Estimates from a network trained on simulations for known or invented materials.

At the ML-HSE06+SOC level, GaP/In0.3125Ga0.6875As0.75P0.25 on GaAs(001) (remark: this method failed a lab check) shows a VBO (GaP relative to In$_{0.3125}$Ga$_{0.6875}$As$_{0.75}$P$_{0.25}$) of -0.28 eV.
At the ML-r2SCAN+rVV10 with HSE06 band edges level, the point defect V$_{In}$ in In4 Sn1 Te4 [I-43m, No. 217] (in the growth that favours it most) (remark: further charges may be stable) shows a defect formation energy at mid-gap of 1.56 eV.
According to ML-r2SCAN+rVV10, melt-quenched amorphous Sn$_{0.47}$Si$_{0.4}$Zr$_{0.07}$In$_{0.06}$O$_{1.97}$ (remark: a learned potential made the glass) has a ΔE$_{form}$ of -2.31 eV per atom.
According to an ML model of a dielectric-dependent hybrid+SOC, β-Al1.25In0.25Ga0.5O3/β-Al1.5In0.5O3 on β-In0.25Ga1.75O3(−201) (remark: this method failed a lab check) has a VBO (β-Al$_{1.25}$In$_{0.25}$Ga$_{0.5}$O$_{3}$ relative to β-Al$_{1.5}$In$_{0.5}$O$_{3}$) of -0.02 eV.